Estimates for ideal, clean interfaces

We ran surrogate r2SCAN+rVV10 on Cd(0001) on NiSi(111) (MnP structure) (remark: this method has passed no lab check, and failed one on pairs that react) and found that its interface separation energy is 1.6 J/m2.